These calculated values have been blurred a little, so none is exact.

If you need the metastable ε(+/2+) − E<sub>v</sub> for a pair made of nitrogen on the carbon site and fluorine at an interstitial site (N<sub>C</sub>–F<sub>i</sub>) in 4H-silicon carbide, approximate HSE06 gives 1.7 eV.
With approximate HSE06, the metastable ε(−/0) − E<sub>v</sub> for a pair made of fluorine on the oxygen site and hafnium on the lanthanum site (F<sub>O</sub>–Hf<sub>La</sub>) in A-lanthana is about 4.74 eV.
If approximate r²SCAN is used for a pair made of niobium on the hafnium site and a missing hafnium atom (Nb<sub>Hf</sub>–V<sub>Hf</sub>) in monoclinic hafnia (remark: Nb_Hf–v_Hf can rearrange into a lower defect), the resulting metastable ε(2−/−) − E<sub>v</sub> is 0.6 eV.
For a pair made of carbon on the oxygen site and germanium on the aluminum site (C<sub>O</sub>–Ge<sub>Al</sub>) in α-aluminum oxide (#167), the approximate r²SCAN metastable ε(+/2+) − E<sub>v</sub> is about 1.40 eV.
